At the ML-r²SCAN+rVV10 level, amorphous 44.3SiO2–42HfO2–13.6Lu2O3 (mol%) (remark: a learned potential made the glass) shows a modulus of elasticity of 101 GPa.
At the ML model of a learned potential level, a-Sn34Ga10Se39Te17 shows a mass density ρ_m of 5.29 g cm⁻³.
At the ML model of the study of a defect (r²SCAN+rVV10, against HSE06's band edges) level, interstitial H in Rb2BaO2 (P-3m1) (remark: further charges may be stable) shows an E_f(defect) at E_F = (E_V + E_C)/2 for the most favorable chemical potentials of 0.35 eV.
At the ML-r²SCAN level, Ca4La4Zn3Cu3Rh2 (Cmce) shows a predicted band-gap energy of 0.00 eV.